compound  symmetry  system  theory  remark  result
ordered In₀.₈₇₅Ga₀.₁₂₅As  F4̄3m  As_Ga  ML-HSE06 hybrid DFT  further charges may be stable  ε(+1/0) − Ev 0.37 eV
Ca₈Bi₈PdAu₇  P6₃mc  -  ML-HSE06 hybrid DFT  -  predicted bandgap 0.00 eV
Li₁₄BiAsSe₂S₂  C2/c  -  ML-HSE06 hybrid DFT  -  predicted bandgap 2.06 eV
Sr6O  C2/c  (10-1) surface  ML-r2SCAN meta-GGA  -  surface energy σ 0.34 J/m2
solid solution of antimony in silver at a temperature of 700 K  -  -  ML-r2SCAN meta-GGA  -  grain boundary segregation free energy -0.16 eV
Ba₂Cu₂₁Ni₁₀P₂Ir  P4̄m2  -  ML-r2SCAN+rVV10  -  unscreened plasma frequency 3.03 eV
BiCuSeTe  P4/nmm  migration of the Cu interstitial, ion charge: 1, path: the easiest  ML-r2SCAN on a learned potential's paths  -  activation barrier for hopping 0.17 eV
MgSnO₂F₂  Pmmm  (501)-oriented surface  ML-r2SCAN meta-GGA  -  ionisation energy 7.67 eV
K₂AuAs  Cmcm  -  ML-r2SCAN+rVV10  -  predicted bandgap 1.19 eV
TaNi₂ on AlSb(001)  -  -  ML-r2SCAN meta-GGA  -  interfacial energy γ 0.78 J/m2
Nb(110)–GeO₂(0001) (quartz type) interface  -  -  ML-r2SCAN+rVV10 with HSE06 band edges  -  φBn 0.78 eV
Pm-3n Cr3Si(100) on P4/nmm PrOCl(001)  -  -  ML-r2SCAN+rVV10  this method failed a lab check  ideal work of separation (W_sep) 0.91 J/m2
Nb₅Tl₂Te₂  P4/mmm  -  ML-r2SCAN meta-GGA  -  elastic shear modulus 20.5 GPa
crystalline CoZrN2 on amorphous Al2O3  -  -  ML-r2SCAN meta-GGA  a learned potential made the glass  unrelaxed work of separation 1.73 J/m2
Br in Ti at 400 K  -  -  ML-r2SCAN meta-GGA  -  grain boundary segregation free energy -0.58 eV
junction between NaTa₀.₂₅Sb₀.₇₅O₃ and AgNbO₃, strained to LaAl₀.₂₅Sc₀.₇₅O₃ (001)  -  -  an ML model of a dielectric-dependent hybrid+SOC  this method failed a lab check  barrier height for electrons going from the first layer to the second layer -0.27 eV
AuAsP  P2₁3  (100)-oriented surface  ML-r2SCAN meta-GGA  -  ΔE_ads(SH) at the r²SCAN level -0.38 eV
La8Ru5Pt  I-4  -  ML-r2SCAN meta-GGA  -  unscreened plasma frequency 1.95 eV
Mg₂ZnSeS₂  Cmc2₁  Li_Zn  ML-DD-RSH-CAM  further charges may be stable  ε(0/-1) − Ev 1.23 eV
InTi₃TaN₅  Cm  -  ML-r2SCAN meta-GGA  -  bulk modulus K 192 GPa
Cs₃Be₂PaO₆  P3̄m1  -  ML-r2SCAN meta-GGA  -  ΔEf -2.68 eV/atom
Ho₂RuC₄  Ibam  -  ML-r2SCAN meta-GGA  -  unscreened plasma frequency 1.28 eV
MgHfN₂  I4₁/amd  C_N  ML-HSE06 hybrid DFT  further charges may be stable  ε(+1/0) − Ev 0.20 eV
LaCd(110) [Pm3̄m]/In₂O₃(110) [Ia3̄] interface  -  -  ML-r2SCAN+rVV10  this method failed a lab check  ideal work of separation (W_sep) 3.00 J/m2